compound  symmetry  case  method  remark  (0/+) charge transition level above the VBM [eV]
orthorhombic AgIO8S2  Amm2, #38  H(i) defect  ML-r2SCAN with HSE06 band edges  further charges may be stable  1.84
tetragonal C4GeSiSn2  I-4, #82  V(Si) defect  ML-hybrid DFT (HSE06)  further charges may be stable  1.10
tetragonal Cu6NbTe8V  P-42m, #111  F(Te) defect  ML-r2SCAN+rVV10 with HSE06 band edges  further charges may be stable  0.44
orthorhombic CuNaS3Zr  Cmcm, #63  Au(Cu) defect  ML-r2SCAN with HSE06 band edges  further charges may be stable  0.67
rhombohedral DyO2Rb  R-3m, #166  F(O) defect  ML-r2SCAN with HSE06 band edges  further charges may be stable; 4f levels left out  5.08
TeO2  Fdd2  V on Te's site  ML-r2SCAN with HSE06 band edges  further charges may be stable  1.73
tetragonal aluminum thiophosphate (AlPS4)  P-42c, #112  Si(Al) defect  ML-DD-RSH-CAM  further charges may be stable  3.04
rhombohedral boron phosphide (BP)  R3m, #160  O(P) defect  ML-r2SCAN+rVV10 with HSE06 band edges  further charges may be stable  0.39
rhombohedral Be4CuN3  R-3m, #166  S(N) defect  ML-r2SCAN with HSE06 band edges  further charges may be stable  2.30
rhombohedral Al6O18PoSr7  R-3, #148  N(O) defect  ML-DD-RSH-CAM  further charges may be stable  1.21
Ce2GaAgN4  Pmn21  N vacancy  ML-r2SCAN with HSE06 band edges  further charges may be stable  1.51
olivine-type Ca2Se4Si  -  P(Si) defect  ML-r2SCAN+rVV10 with HSE06 band edges  further charges may be stable  2.06
triclinic ordered In0.25Ga1.75O3  P-1, #2  La(O) defect  ML-hybrid DFT (HSE06)  further charges may be stable  3.57
CaMgSe2  R-3m  Ni on Mg's site  ML-r2SCAN+rVV10 with HSE06 band edges  further charges may be stable  0.14
SrCl3  C2/m  Fe on Cl's site  ML-r2SCAN+rVV10 with HSE06 band edges  further charges may be stable  2.30
La2PdSiO6  C2/m  interstitial H  ML-r2SCAN with HSE06 band edges  further charges may be stable  2.19
AgHg2AlS4  I-42m  Ti on Al's site  ML-hybrid DFT (HSE06)  further charges may be stable  1.50
hexagonal MoS2Se2W  P-6m2, #187  H(i) defect  ML-hybrid DFT (HSE06)  further charges may be stable  1.14
monoclinic indium niobate (InNbO4)  C2/c, #15  In(i) defect  ML-r2SCAN with HSE06 band edges  further charges may be stable  4.07
rhombohedral ordered Hg0.2Zn0.8Se  R3m, #160  Se(i) defect  ML-hybrid DFT (HSE06)  further charges may be stable  0.25
Cu2Ga2Te3O  C2  Mg on Cu's site  ML-r2SCAN+rVV10 with HSE06 band edges  further charges may be stable  1.03
monoclinic zirconium tetrafluoride (ZrF4)  P2_1/c, #14  H(i) defect  ML-r2SCAN with HSE06 band edges  further charges may be stable  6.37
cubic barium magnesium tungstate (Ba2MgWO6)  Fm-3m, #225  Al(Mg) defect  ML-r2SCAN with HSE06 band edges  further charges may be stable  3.83
monoclinic B2Ge2O7  C2/m, #12  Sb(Ge) defect  ML-DD-RSH-CAM  further charges may be stable  5.28